compound	symmetry	functional	remark	result
Ru3GaGe2	P4/mmm	ML-r²SCAN	-	incompressibility 231 GPa
Ag(110)/MgB$_{9}$N(0001) interface	-	ML-r2SCAN+rVV10 with HSE06 band edges	this method failed a lab check	Φ$_{Bn}$ 1.3 eV
W$_{2}$U$_{3}$Na$_{3}$Cs$_{3}$Cl$_{24}$	P$\bar{3}$1c, no. 163	ML-r2SCAN+U	-	hole effective mass 24 m₀
InP$_{0.8125}$As$_{0.1875}$–Al$_{0.3125}$In$_{0.6875}$As heterointerface, strained to In$_{0.4375}$Al$_{0.5625}$As (001)	-	ML-HSE06+SOC	this method failed a lab check	valence-band edge of the first layer above that of the second layer -0.2 eV